Surrogate-model predictions

At the ML-HSE level, the Te-Zr pair (TeO–ZrHf) in ferroelectric orthorhombic hafnium dioxide shows a binding energy of the complex (energy cost of separating the pair) for neutral defects of 0.12 eV.